* CsZnVP₆O₁₈ (P1): ML-r2SCAN+U effective mass of a hole (m*_h) 23.1 m_e
* CsICl₄ (C2/c): ML-r2SCAN+rVV10 effective mass of a hole (m*_h) 7.2 m_e
* GaPuF6 (R-3): ML-r2SCAN+U effective mass of a hole (m*_h) 47 m_e
* LaTiO3 (Pnma): ML-r2SCAN+U effective mass of a hole (m*_h) 7.0 m_e
* Li₂HfTeO₆ (Cmcm): ML-r²SCAN effective mass of a hole (m*_h) 2.23 m_e
* BaIrF₆ (R3̄): ML-r²SCAN effective mass of a hole (m*_h) 17.6 m_e
* C₃H₄Cl₂N₄O₄ (Cc): ML-r2SCAN+rVV10 effective mass of a hole (m*_h) 10.1 m_e
* CsKMg₂P₂ (P4mm): ML-r2SCAN+rVV10 effective mass of a hole (m*_h) 0.91 m_e
* La5Nb2O12 (C2/m): ML-r²SCAN effective mass of a hole (m*_h) 12.5 m_e
* LiTlCdF6 (P312): ML-r²SCAN effective mass of a hole (m*_h) 2.97 m_e
* CaYCr₂AuS₆ (Cm): ML-r²SCAN effective mass of a hole (m*_h) 1.68 m_e
* Ag₂Hf(YTe₃)₂ (C2/m): ML-r²SCAN effective mass of a hole (m*_h) 0.299 m_e